Surrogate-model predictions

At the estimated HSE06 level, one Li atom in place of a host Si atom directly beside the Al_Si substitutional defect in β-Si3N4 in P63/m shows a binding energy (positive if they attract) (Al_Si(-1) + Li_Si(-1) → Al_Si–Li_Si(-2)) of -0.28 eV.